Estimates, from a fitted model

Columns: ML-estimated fundamental gap [eV]; ML-estimated ion-clamped dielectric constant; ML-estimated rigidity [GPa]; ML-estimated thermal conductivity [W/(m K)]; ML-estimated bulk modulus [GPa]
CsPBaO4: 6.89 2.82 21 1.4 46.6
KSb0.99P0.01 (P21/c): 0.87 7.7 7.5 0.9 15.7
Y2BaS4: 2.95 5.4 33 1.9 65
HfTe0.14S1.86: 1.28 7.6 26 3.9 38.7
KNa2AsSe4: 2.15 4.61 7.4 0.9 19.8
LuSmO3: 5.45 4.13 79 2.3 158
Sr0.5Ta0.99Bi0.01O3: 3.63 4.44 80 2.7 146
Rb0.2Cs0.8Na2P (Pmmn): 1.14 6.0 10 0.8 19.6
Sn2SbS0.79Se1.21I3 (Cmcm): 1.53 9.2 11 0.45 21.5
Cs6ZnSe4: 2.79 3.77 6.7 0.54 15.9
CsV2Fe2AsO11: 1.82 4.08 34 2.4 65
CsGdO2: 4.41 3.80 39 2.2 76
BaTl4S3: 1.75 8.0 12 0.64 25.0
CdSe0.09Te0.91: 1.43 7.1 14 2.6 42.2
SrB2CuO5: 2.66 3.00 32 3.8 70
Li7P3Se11: 2.36 5.1 11 1.6 25.7
CsMg0.5W1.5O6: 3.86 3.50 32 1.4 60
Cd0.08Zn0.92AlPSe: 2.69 6.7 38 7.6 74
Li0.8Ag0.2As: 1.04 10.8 21 1.5 39.8
AgSe4HgCuGe: 0.77 10.3 19 0.8 58
Cu2ZnSnS0.64Se3.36: 1.11 8.7 25 2.3 63
GaN0.95As0.05: 2.78 5.4 110 50 189
Cu1.93Zn0.9702Cd0.0098Si1.03Se4 (Pmn21): 2.22 7.1 28 1.7 75
Cd3Ag2S4: 1.77 6.2 17 1.2 57
InSb0.2P0.8: 0.91 10.8 30 9 63
Bi0.9Sb0.1TeI: 0.53 12.4 11 0.64 20.5
Ba2Sr2CaAs2Se2: 1.57 6.3 23 0.9 37.0
Zn0.28Mg0.72Ga2O4: 5.03 3.38 90 9 188
KNd0.9Dy0.1Te2 (R-3m): 2.16 6.2 17 1.5 28.4
Na0.8K0.2YbSe2: 1.89 5.6 22 1.5 45.5
SnMn2I4: 2.13 6.3 10 0.59 18.4
LiSb3BaS6: 1.85 7.9 16 0.70 28.4